| Compound | Theory | Remark | Work of separation (WoS) [J m-2] |
|---|---|---|---|
| Fm-3m Mg2Sn(111) on P-4m2 Ga2AsP(100) [zincblende (110)] | ML-r2SCAN+rVV10 | this method failed a lab check | 0.77 |
| R$\bar{3}$c AlF$_{3}$(01$\bar{1}$2) on P6$_{3}$/mmc Ru(0001), fit 2 | ML-r2SCAN+rVV10 | this method failed a lab check | 0.79 |